HgGaAlS2Se2 [P1]
functional: ML-r2SCAN+rVV10
remark: without LO-TO splitting
highest optical phonon frequency at Γ: 427 cm-1

MgSc₂GeO₆ [R3]
functional: ML-r²SCAN
remark: without LO-TO splitting
highest optical phonon frequency at Γ: 679 cm-1

Cr3TeSe8 [R-3m]
functional: ML-r2SCAN+rVV10
remark: without LO-TO splitting
highest optical phonon frequency at Γ: 285 cm-1

Li8TaV7Se24 [Pc]
functional: ML-r²SCAN
remark: without LO-TO splitting
highest optical phonon frequency at Γ: 417 cm-1

NaLi₂Pd₂F₁₀ [I4₁/a]
functional: ML-r²SCAN
remark: without LO-TO splitting
highest optical phonon frequency at Γ: 605 cm-1

SrCa2Hf2O7 [I4/mmm]
functional: ML-r2SCAN+U
remark: without LO-TO splitting
highest optical phonon frequency at Γ: 755 cm-1

Ba₄AlTaO₈ [Pmm2]
functional: ML-r²SCAN
remark: without LO-TO splitting
highest optical phonon frequency at Γ: 806 cm-1

Zn(NO₃)₂ [R3̄]
functional: ML-r²SCAN
remark: without LO-TO splitting
highest optical phonon frequency at Γ: 1460 cm-1

Mg₂Co₃CrS₈ [R3̄m]
functional: ML-r²SCAN
remark: without LO-TO splitting
highest optical phonon frequency at Γ: 408 cm-1

PtSnSe [Pca2₁]
functional: ML-r²SCAN
remark: without LO-TO splitting
highest optical phonon frequency at Γ: 215 cm-1

ThZr2I12 [C2/m]
functional: ML-r²SCAN
remark: without LO-TO splitting
highest optical phonon frequency at Γ: 204 cm-1

PtIn₆Ti₂O₉ [Fm3̄m]
functional: ML-r²SCAN
remark: without LO-TO splitting
highest optical phonon frequency at Γ: 749 cm-1